Ba2Mg2Bi2O [I4/mmm], (114) surface by ML-r2SCAN+rVV10 -> surface formation energy 0.7 J/m^2
MnVSnRu(112) slab [Pnma, #62] by ML-r2SCAN -> surface formation energy 1.5 J/m^2